Machine-learning estimates, not calculations

Crystal, Space group, System, Method, Result
h-BN, -, single F atom replacing N and C occupying one B site on neighbouring sites, ML-estimated HSE06, fixed-charge binding energy (q = +2) -0.61 eV
4H-SiC, P63mc, Sc_Si-Ni_i pair, ML-HSE06, binding energy (positive if they attract) (Sc_Si(-1) + Ni_i(+1) → Sc_Si–Ni_i(0)) 1.09 eV